Surrogate-model predictions

Within surrogate HSE06, Nb in place of one Sn atom paired with substitutional Y on the Sn sublattice in rutile SnO2 (remark: shallow levels aren't counted) is found to have an energy of the +1/0 transition above the valence band top of 0.4 eV.
Br on N's site next to Se on N's site in cubic BN was studied in ML-predicted HSE06 (remark: shallow levels aren't counted), where its +1/-1 ionization level above the VBM equals 5.6 eV.
Within surrogate HSE06, S on O's site next to W on Hf's site in hafnon, HfSiO4 (remark: shallow levels aren't counted) is found to have a thermodynamic charge transition level (+1/0) from the valence band of 3.62 eV.
A single Y atom replacing Si in the first coordination shell of one In atom in place of a host Si atom in Si2N2O (Cmc21) was studied in ML-HSE06 (remark: shallow levels aren't counted), where its transition level above valence band (+1/0) equals 0.45 eV.
Within surrogate HSE06, the Al vacancy in the first coordination shell of an interstitial N atom in wurtzite AlN (remark: shallow levels aren't counted) is found to have a transition level above valence band (-1/-2) of 2.98 eV.
Within ML-predicted HSE06, a nearest-neighbor pair of a vacancy on the oxygen site and substitutional phosphorus on the zinc sublattice in crystalline InGaZnO4, with Ga and Zn ordered in rows (remark: shallow levels aren't counted) is found to have a E(+5/+3) − E_VBM of 1.6 eV.
The Li-on-Ca substitution paired with the C-on-F substitution at nearest-neighbour distance in fluorite CaF2 was studied in ML-HSE06 (remark: shallow levels aren't counted), where its +5/+4 charge-state transition energy above the VBM equals 0.09 eV.
Within ML-estimated HSE06, tin in place of one gallium atom next to a Ni_i interstitial in monoclinic Ga2O3 (remark: shallow levels aren't counted) is found to have a transition level above valence band (+3/+2) of 2.04 eV.